ML-r²SCAN+U gives a neutral Ti vacancy in NiO₈Sr₄Ti (Cmmm, orthorhombic) (Ti-rich chemical potentials) an E_form of 14.13 eV.
ML-DFT-r2SCAN gives a neutral O vacancy in Ge₃O₈Ti (I4̄2m, tetragonal) (O-rich chemical potentials) an E_form of 3.75 eV.